Surrogate-model predictions

MnAl (201) (P4/mmm) on CaF₂ (110) (Fm3̄m) / ML-predicted r²SCAN+rVV10 (remark: this method failed a lab check: work of separation) / work of separation: 0.83 J/m²
Cd (101̄0) (P6₃/mmc) on TiSe₂ (0001) (P3̄m1) / ML-predicted r²SCAN+rVV10 / work of separation: 0.67 J/m²
Co₂FeAl (100) (Fm3̄m) on Rh (100) (Fm3̄m) / ML-predicted r²SCAN+rVV10 / work of separation: 4.81 J/m²
Pm-3m CsCl(100) on I41/a BaWO4(001) / ML-predicted r²SCAN+rVV10 / work of separation: 0.51 J/m²
YSi₂ (001) (I4₁/amd) on As (0001) (R3̄m) / ML-predicted r²SCAN+rVV10 / work of separation: 0.6 J/m²
P63/mmc Mg(0001) on P4/nmm LaSF(001) / ML-predicted r²SCAN+rVV10 (remark: this method failed a lab check: work of separation) / work of separation: 0.61 J/m²
Pt₂Ge₃ (100) (Pnma) on TiGe₂ (111) (Fddd) / ML-predicted r²SCAN+rVV10 / work of separation: 2.27 J/m²
Pt (111)/sinoite-structured Si₂N₂O (010) / ML-predicted r²SCAN+rVV10 (remark: this method failed its lab check) / work of separation: 2.22 J/m²
ZrS (001) (P4/nmm) on Au (111) (Fm3̄m) / ML-predicted r²SCAN+rVV10 / work of separation: 0.96 J/m²
P-3m1 PtTe2(0001) on I-42d AgGaSe2(101) / ML-predicted r²SCAN+rVV10 (remark: this method failed a lab check: work of separation) / work of separation: 0.35 J/m²
Mo₂N (100) (I4₁/amd) on TaNi₂ (110) (I4/mmm) / ML-predicted r²SCAN+rVV10 / work of separation: 4.19 J/m²
Ir₂P (111) (Fm3̄m) on Pd₇Se₄ (110) (P2₁2₁2) / ML-predicted r²SCAN+rVV10 / work of separation: 2.77 J/m²
UO₂F₂ (0001) (R3̄m) on As₂Te₃ (001) (C2/m) / ML-predicted r²SCAN+rVV10 / work of separation: 0.25 J/m²
PdSi (111) (Pnma) on Nb₂GaC (0001) (P6₃/mmc) / ML-predicted r²SCAN+rVV10 / work of separation: 4.23 J/m²
Al (111) (Fm3̄m) on Sn₂S₃ (001) (Pnma) / ML-predicted r²SCAN+rVV10 (remark: this method failed a lab check: work of separation) / work of separation: 0.78 J/m²
BP (111)B (F4̄3m) on Rb₂S (111) (Fm3̄m) / ML-predicted r²SCAN+rVV10 / work of separation: 0.56 J/m²